Values estimated by a neural network (not calculations).

ML-r2SCAN+U shifted to the HSE06 gap run on CoSrF5 [C2/c] finished: refractive index at 589 nm = 1.52
ML-r2SCAN+rVV10 shifted to the HSE06 gap run on Fr₃Cs₃Nd₂Cl₁₂ [P2₁2₁2, #18] finished: refractive index at 589 nm = 1.68
ML-r2SCAN+rVV10 shifted to the HSE06 gap run on K₂NdAs₂S₇ [P2₁/c, #14] finished: refractive index at 589 nm = 2.35
ML-r2SCAN shifted to the HSE06 gap+SOC run on LiSm2YTe5 [P-1] finished: refractive index at 589 nm = 3.55
ML-r2SCAN+rVV10 shifted to the HSE06 gap run on RbInGeCl₆ [P312, #149] finished: refractive index at 589 nm = 1.83
ML-r2SCAN+U shifted to the HSE06 gap run on TlPaF₄ [C2/c, #15] finished: refractive index at 589 nm = 1.78
ML-r2SCAN+rVV10 shifted to the HSE06 gap run on RbY2AgO4 [Cmcm] finished: refractive index at 589 nm = 2.03
ML-r2SCAN+rVV10 shifted to the HSE06 gap run on Cs₂KEuBr₆ [Fm3̄m, #225] finished: refractive index at 589 nm = 1.67